Approximate values from a learned model for materials that may not exist.

formula, symmetry, method, remark, estimated bandgap energy [eV]
TlAgScCl₅, "C2/c, #15", ML-HSE06 hybrid DFT, -, 4.1
K4Ta3VO12, C2/m, ML-HSE06 hybrid DFT, -, 3.2
CaYO(GdO₃), "Pnma, #62", ML-G0W0 with spin-orbit coupling, -, 5.7
PbCdI2Cl2, C2/m, ML-HSE06 hybrid DFT, -, 3.5
KCa5La3, P4/nmm, ML-HSE06 hybrid DFT, -, 0.0
GeMo₂O₈, "P2/c, #13", ML-HSE06 hybrid DFT, -, 3.5
SnTa₂O₆, "Pnma, #62", ML-HSEsol, -, 3.0
KRb₃NaBeBr₇, "P3, #143", ML-HSE06 hybrid DFT, -, 5.3
AgNb₃F₁₈, "R-3, #148", ML-HSE06 hybrid DFT, -, 3.0
C₁₂H₂₂B₁₂Cl₁₂Cu₄, "P-1, #2", ML-HSE06 hybrid DFT, -, 3.7
YbHoTe4Pb, Pnma, ML-HSE06 hybrid DFT, 4f levels left out, 0.2
Ra2AuO2I, R-3m, ML-HSE06 hybrid DFT, -, 3.6
LiCa₂GaO₄, "Pc, #7", ML-HSE06 hybrid DFT, -, 5.3
Ca₇Hg₂₅Al₁₆As₁₆S₃₂, "R3m, #160", ML-HSE06 hybrid DFT, -, 1.3
ScNbSb, "I4/mmm, #139", ML-HSE06 hybrid DFT, -, 0.0
Ni₈Al₈AsO₈N₇, "P1, #1", ML-HSE06 hybrid DFT, -, 1.4
Co₄NiPt₃, "Immm, #71", ML-HSE06 hybrid DFT, -, 0.0
Cu15Te2SeS12, C2/m, ML-HSE06 hybrid DFT, -, 0.0
LaGa₃O₆, "C222₁, #20", ML-HSE06 hybrid DFT, -, 4.5
TlInS3, P21/c, ML-HSE06 hybrid DFT, -, 2.2
Ba₂AlInF₁₀, "Immm, #71", ML-HSE06 hybrid DFT, -, 7.7
Al₈B₂TeC₃, "Pna2₁, #33", ML-HSE06 hybrid DFT, -, 0.5
Hf₃As, "C2/c, #15", ML-HSE06 hybrid DFT, -, 0.0
Sr₃OTe₂, "P6₃, #173", ML-HSE06 hybrid DFT, -, 3.0